# ML estimates for real and hypothetical materials (not calculations)

ML-DFT (r2SCAN) gives ScMg4Ag3In2 (space group P4/mmm, tetragonal) an unscreened plasma frequency of 5.48 eV.
ML-DFT (r2SCAN) predicts that La3TaN4 (space group C2/m, monoclinic) has an unscreened plasma frequency of 3.93 eV.
ML-DFT (r2SCAN) predicts that FeSn2S4 (space group C2/m, monoclinic) has an unscreened plasma frequency of 1.46 eV.
ML-DFT (r2SCAN) gives Ce4AuC3 (space group P63/mmc) an unscreened plasma frequency of 1.74 eV.
ML-DFT (r2SCAN) gives ZrTeW (space group Fmm2) an unscreened plasma frequency of 2.23 eV.
ML-DFT (r2SCAN) gives TiSb3 (space group P4/nmm, tetragonal) an unscreened plasma frequency of 3.66 eV.
ML-DFT (r2SCAN) gives GaAg3 (space group Pm-3n, cubic) an unscreened plasma frequency of 5.29 eV.
ML-DFT (r2SCAN) gives BaLa3Ag4 (space group P4/mmm, tetragonal) an unscreened plasma frequency of 4.02 eV.